Estimates for ideal, clean interfaces

P63/mmc Lu(10-11) on P42/mnm MgTa2O6(100) | estimated r2SCAN+rVV10 (remark: this method failed a lab check: work of separation) | work of separation 2.4 J/m^2